Neural-network predictions for materials that may not exist

ML-r2SCAN with HSE06 band edges gives a substitutional oxygen impurity at the fluorine site (OF) in scheelite-type SrZnF$_4$ (remark: further charges may be stable) a charge-state transition level (+/0) under the CBM of 5.9 eV.
ML-r2SCAN shifted to the HSE06 gap + SOC predicts that La$_2$H$_6$BiN$_9$OS (space group P-1) has a predicted optical absorption onset relative to E$_g$ of 0.10 eV.
ML-HSE06 predicts that La$_3$NbO$_7$ (space group Cmmm) has a refractive index n of 2.1.
ML-r2SCAN predicts that CoMnRhO6 (space group P312) has an elastic constant C$_{33}$ of 246 GPa.